# Estimates from a network trained on simulations for known or invented materials (not calculations)

According to ML-r²SCAN+rVV10, Zn₁₃Cu₂S₁₄ [Pm, #6] (temperature: 300) has a r2SCAN-BTE orientationally averaged lattice thermal conductivity at 300 K in the isotopically pure limit of 7 W/m-K. At the ML-DFT (r2SCAN) level, a (010) slab of IrY₃Ge₂ [Cmcm, #63] shows an E_vac − E_F of 2.7 eV. According to ML-DFT (r2SCAN), Ta4C2SbAs [P-6m2] has an E_f of -0.5 eV atom⁻¹. At the ML-r²SCAN with HSE06 band edges level, YNi on AlSb(001) (remark: this method failed a lab check) shows an n-type SBH of 0.6 eV. At the ML-DFT (r2SCAN) level, a neutral N vacancy in Po8ON2 [C2/m] (N-rich) shows a formation energy E_f of 0.8 eV. According to ML-r²SCAN+rVV10, Bi2MnS4 [Fd-3m] has a bulk elastic modulus of 62 GPa. At the ML-DFT (r2SCAN) level, a neutral In vacancy in ZrCu4In [F-43m] (In-rich) shows a formation energy E_f of 1.2 eV. According to ML-r²SCAN with hybrid band edges, amorphous Si0.7Al0.3O1.85 on GaN (remark: a learned potential made the glass; this method failed a lab check) has a conduction band offset ΔE_c (positive if lower in GaN) of 3.9 eV.